Machine-learning estimates, not calculations

ML-predicted r2SCAN+rVV10 run on NiSi (111) (Pnma) grown on VB₂ (101̄2) (P6/mmm) finished: work of separation per unit area = 4.38 J m-2
ML-predicted r2SCAN+rVV10 run on TiAl (101) (P4/mmm) grown on CuAlSe₂ (103) (I4̄2d) (remark: this method failed a lab check: work of separation) finished: work of separation per unit area = 1.96 J m-2
ML-predicted r2SCAN+rVV10 run on Al (001) coating on N-terminated Ti₃AlN (001) (remark: this method has passed no lab check, and failed one on pairs that react) finished: interface separation energy = 2.32 J m-2
ML-predicted r2SCAN+rVV10 run on Nb₃Pt (110) (Pm3̄n) grown on MoO₂ (100) (P4₂/mnm) finished: work of separation per unit area = 3.69 J m-2
ML-predicted r2SCAN+rVV10 run on Pm-3m CuAu3(111) on Cmcm TaB(010) finished: work of separation per unit area = 3.8 J m-2
ML-predicted r2SCAN+rVV10 run on ThRh₃ (100) (Pm3̄m) grown on WN (101̄2) (P6̄m2) finished: work of separation per unit area = 5.68 J m-2
ML-predicted r2SCAN+rVV10 run on Cu₂SnTe₃ (010) (Imm2) grown on WP₂ (010) (Cmc2₁) finished: work of separation per unit area = 0.55 J m-2
ML-predicted r2SCAN+rVV10 run on CoB (210) (Pnma) grown on LaZn (110) (Pm3̄m) finished: work of separation per unit area = 3.25 J m-2